Zn2VHO5 datasheet
ML-estimated formation enthalpy (typ.): -1.91 eV/atom
Recall that the ML-estimated zero-frequency dielectric constant of Na2W2O5 is 18.7.